Crystal, Symmetry, Case, Theory, Remark, Result
amorphous (SiO2)0.726(La2O3)0.19(TiO2)0.083, -, -, ML-r²SCAN, a learned potential made the glass, estimated bandgap with tail states 3.73 eV
a-Al2O3 covered by largely disordered Pb3Ir, -, -, ML-r²SCAN, a learned potential made the glass; this method failed a lab check, effective metal work function 4.00 eV
TlSnHF6, P1, "O on H's site, in the growth that favours it most", ML-r2SCAN with HSE06 band edges, further charges may be stable, energy of defect formation with the Fermi level at the gap centre 1.36 eV
amorphous Ge0.9Sc0.1O1.95 on GaN, -, -, ML-r2SCAN with hybrid band edges, a learned potential made the glass; this method failed a lab check, electron injection barrier 1.05 eV
"junction between Al0.125Ga0.875N and In0.3125Al0.4375Ga0.25N, coherently strained to (10−10)-oriented GaN", -, -, ML-HSE06+SOC, this method failed a lab check, conduction band lineup (In0.3125Al0.4375Ga0.25N measured from Al0.125Ga0.875N) -0.49 eV
SrRhPdInSn, P4/nmm, (112) surface, ML-r²SCAN, -, surface energy 0.92 J/m2
La5As4Br, I4/m, -, ML-HSE06, -, estimated band gap 0.00 eV
Cs2SnO3, Cmcm, Tc substitutional on O (Tc_O), ML-r2SCAN with HSE06 band edges, further charges may be stable, E(0/−1) - E_VBM 3.36 eV
K2ThS3, C2/m, -, ML-r²SCAN, -, "κL (avg., isotopically pure, 300 K, r2SCAN-BTE) 2.07 W/(m K)"
Ca2Pt3O8, R-3m, B on O's site, ML-r2SCAN with HSE06 band edges, further charges may be stable, E(0/−1) - E_VBM 1.61 eV
Mo3Re2O16, C2, -, ML-r2SCAN+U+rVV10, -, estimated band gap 2.71 eV
Y3As4, I-43d, -, ML-r²SCAN, -, Drude plasma frequency calculated with r2SCAN 2.91 eV
YAgGe2S6, C2/c, S on Ag's site, ML-r2SCAN+rVV10 with HSE06 band edges, further charges may be stable, E(+1/0) - E_VBM 0.85 eV
Ir24Ge2O3, P-1, "neutral Ir vacancy, Ir-rich", ML-r²SCAN, -, energy of formation 0.39 eV
monolayer WSe2 on NbSe2, -, -, ML-r2SCAN+rVV10, -, rigid work of separation 0.32 J/m2
NaTaWSi4O14, Pc, -, "ML-r2SCAN, quasi-harmonic to first order", -, r2SCAN-calculated average linear thermal expansivity at room temperature 5.8 10⁻⁶/K